ML estimates for known or invented materials (not calculations):

With ML-r2SCAN, quasi-harmonic to first order, we obtain for InRuAl2 [Cmcm] a r2SCAN-calculated average linear thermal expansivity at T = 300 K of 9.8 ppm/K. Calculations on YCoCuGe2 [I-4m2] with ML-r2SCAN meta-GGA yield a direction-averaged coefficient of linear thermal expansion (CLTE) at 300 K of 11.7 ppm/K.